Formula	Space group	Functional	Conduction-band effective mass [m₀]
caesium tetrachloromercurate	Pca2₁	ML-r2SCAN+rVV10	0.67
Nb2MoO8	P4/nmm	ML-r²SCAN	0.50
Cs₃La₂SmS₆	C2/m	ML-r2SCAN+rVV10	0.56
O9H20Br5V	I-4	ML-r2SCAN+rVV10	20.4
Hf₂SiN₄	P-3m1	ML-r²SCAN	0.70
CdB₃As₃Se₁₀	P1	ML-r2SCAN+rVV10	0.83
Zr(C2S4)(SH)2	C2/m	ML-r²SCAN	1.17
HgGeBr₂	R3m	ML-r2SCAN+rVV10	0.37
K10Rb5Ge3P9	P1	ML-r²SCAN	0.51
SrSc₂Cr₂O₇	I4/mmm	ML-r2SCAN+U	1.14
NaMn(SeO4)2	P21	ML-r²SCAN	7.8
Zn₂Zr₂GeO₇	Cmcm	ML-r²SCAN	1.03
BaSrMnO₄	P2₁/c	ML-r2SCAN+U	5.6
Fe4Co6Te3S2Br10	P-1	ML-r2SCAN+rVV10	9.8
MgNpCl₆	P-31m	ML-r2SCAN+U+rVV10	19.9
Na₆Eu₂Sc₃F₂₁	P-1	ML-r²SCAN	48
RbYGeTe₃	I2₁2₁2₁	ML-r2SCAN+rVV10	0.49
Ba₅GdSiIrO₁₀	C2/c	ML-r²SCAN	2.01
Cs₅KPu₂S₂O₁₄	P2/m	ML-r2SCAN+U	26.5
LaYTa2O8	P21	ML-r²SCAN	3.0
CeNb₂Cu₃O₁₀	P-1	ML-r2SCAN+U	16.1
BaScSb₂Te₆	P2₁/c	ML-r2SCAN+rVV10	0.50
C₉H₁₆Si₁₀N₂	P-1	ML-r2SCAN+rVV10	2.26
Fr₂MoCl₆	Fm-3m	ML-r2SCAN+U+rVV10	6.8
Rb3ZnCl5	I4/mcm	ML-r2SCAN+rVV10	0.46
C₉H₁₁N₃O₂S	P-1	ML-r2SCAN+rVV10	6.1
Ca₃Y₄F₁₈	I-43m	ML-r²SCAN	1.81
K₂In₂SnO₆	P6₃mc	ML-r²SCAN	0.35
HgBi₂O₄	Pnma	ML-r2SCAN+rVV10, without spin-orbit coupling, over all directions	0.90
BePu(PO4)2	C2/m	ML-r²SCAN	16.1
Mg₂Sc₇F₂₅	Pnma	ML-r²SCAN	11.7
SrZn₄GeSe₃O₁₆	P-3m1	ML-r²SCAN	0.37